Surrogate-model predictions

At the surrogate r2SCAN+rVV10 level, Fd-3m TiW(111) [bcc (111)] on top of Pm-3n Cr3Si(100) shows a work of separation per unit area of 4.55 J/m².
According to surrogate r2SCAN+rVV10, Fm-3m Yb(110) on top of Cmcm AgCuS(110) (remark: this method failed a lab check: work of separation) has a work of separation per unit area of 2.31 J/m².
At the surrogate r2SCAN+rVV10 level, P63/mmc Ti2AlC(0001) on top of Cmcm InBr(110) (remark: this method failed a lab check: work of separation) shows a work of separation per unit area of 2.39 J/m².
According to surrogate r2SCAN+rVV10, Pnma CaSnO3(001) on top of I-42d CuPN2(100) has a work of separation per unit area of 1.74 J/m².